To the reader: each result here is what a machine-learned model estimates the named functional would give, not a calculation or measurement. Some random noise has been added.

For a system consisting of interstitial Hf at the interface between La (fcc) and Si(110) (remark: an idealized interface), the surrogate r2SCAN segregation energy (negative when the best interface site is more stable than a site inside the semiconductor) is about -2.3 eV.
Evaluating the neutral-state binding energy for P substituting for Sb with one S atom in place of a host Sb atom as its nearest neighbour in GaSb (F-43m) with surrogate HSE06 gives about 0.1 eV.
Estimated pair binding energy for the first-neighbour pair formed by the Sb_S substitutional defect and a single Sn atom replacing Zn in zinc-blende ZnS (remark: all defects neutral) (surrogate HSE06): 3.2 eV.
Surrogate r2SCAN segregation energy (negative when the best interface site is more stable than a site inside the semiconductor) for substitutional Sb on the Si site at the plane of contact between Zr2Ag and Si(001) (remark: an idealized interface): -1.21 eV.
Surrogate r2SCAN | the Zr interstitial at the buried interface of YTe-covered Si(111) (remark: an idealized interface) | dopant segregation energy | about -1.3 eV
Our surrogate HSE06 estimate of the association energy (energy released on pairing, with all species neutral) for a single Ta atom replacing Ge immediately neighbouring a single C interstitial in quartz-type GeO2 is 2.4 eV.
For a defect pair in SiGe, ordered as zinc blende (the real alloy is random) with a single F interstitial next to Pt substituting for Si (remark: all defects neutral), the defect-defect binding energy at the surrogate HSE06 level of theory is 1.0 eV.
Result for one Ge atom in place of a host Si atom where TiB2 meets Si(111) (remark: an idealized interface), surrogate r2SCAN level, interfacial segregation energy (energy at the preferred interface site, taking the semiconductor interior as zero): 0.18 eV.
